Surrogate-model predictions

## monoclinic HfO2 [P21/c], Lu on Hf's site next to interstitial N
ML-estimated DFT-HSE06 results
E_b (isolated defects minus complex) for Lu(Hf)⁻ + Nᵢ²⁺ → (Lu(Hf)-Nᵢ)⁺: 0.8 eV

## HfZrO₄ [Pc, no. 7], Mg-Zn pair (Mg(Zr)–Zn(Hf)), ordered alloy structure
surrogate DFT-HSE06 results
E_b (isolated defects minus complex) for Mg(Zr)⁺ + Zn(Hf)⁰ → (Mg(Zr)-Zn(Hf))⁺: 1.23 eV

## 3C-SiC, Fe-W pair (Fe(C)–W(Si))
ML-DFT-HSE06 results
remark: shallow levels aren't counted
ε(+/0) − E_v: 1.87 eV

## Cu2O [Pn-3m], vacancy of Cu next to interstitial F
surrogate DFT-HSE06 results
E_b (isolated defects minus complex) for V(Cu)⁰ + Fᵢ⁻ → (V(Cu)-Fᵢ)⁻: 1.2 eV

## Si, Be-Cr pair (Beᵢ–Crᵢ)
surrogate DFT-HSE06 results
E_b (isolated defects minus complex) for Beᵢ⁰ + Crᵢ⁺ → (Beᵢ-Crᵢ)⁺: 0.85 eV

## bixbyite In₂O₃ [Ia-3, no. 206], Ca-N pair (Ca(In)–N(O))
ML-estimated DFT-HSE06 results
E_b (isolated defects minus complex) for Ca(In)⁻ + N(O)²⁺ → (Ca(In)-N(O))⁺: 1.37 eV

## β-Ga2O3 [C2/m], Li on Ga's site next to Re on Ga's site
ML-predicted DFT-HSE06 results
remark: shallow levels aren't counted
ε(2+/+) − E_v: 1.64 eV

## tetragonal SrTiO₃ [I4/mcm, no. 140], Si-Zn pair (Si(Ti)–Zn(Ti))
ML-predicted DFT-HSE06 results
E_b (isolated defects minus complex) for Fermi energy at mid-gap: 0.05 eV

## rutile TiO₂, B-Cl pair (B(Ti)–Cl(O))
ML-DFT-HSE06 results
remark: shallow levels aren't counted
ε(2+/0) − E_v: 0.65 eV

## ZnO, Fe-Na pair (Fe(Zn)–Na(Zn))
estimated DFT-HSE06 results
remark: shallow levels aren't counted
ε(+/0) − E_v: 0.57 eV

## InGaZnO₄ [P2/m, no. 10], Mn-Y pair (Mn(Ga)–Y(Zn)), ordered alloy structure
ML-DFT-HSE06 results
E_b (isolated defects minus complex) for Mn(Ga)⁺ + Y(Zn)⁺ → (Mn(Ga)-Y(Zn))²⁺: -0.18 eV

## zinc-blende GaAs [F-43m], F on As's site next to Hf on Ga's site
ML-estimated DFT-HSE06 results
E_b (isolated defects minus complex) for F(As)²⁺ + Hf(Ga)⁺ → (F(As)-Hf(Ga))³⁺: -0.2 eV

## beta-Si₃N₄, In-P pair (In(Si)–P(Si))
ML-predicted DFT-HSE06 results
E_b (isolated defects minus complex) for Fermi energy at mid-gap: 0.8 eV

## WSe₂ [P6₃/mmc, no. 194], interstitial Fe (Feᵢ) diffusion, bulk 2H, singly positive
ML-estimated DFT-r2SCAN results
migration barrier: 0.97 eV

## GaN, As-N pair (As(N)–N(Ga))
surrogate DFT-HSE06 results
E_b (isolated defects minus complex) for As(N)⁰ + N(Ga)⁻ → (As(N)-N(Ga))⁻: 2.09 eV

## zinc-blende SiGe [F-43m], Na on Si's site next to interstitial Ni, an ordered alloy
ML-estimated DFT-HSE06 results
remark: shallow levels aren't counted
ε(0/-) − E_v: 0.31 eV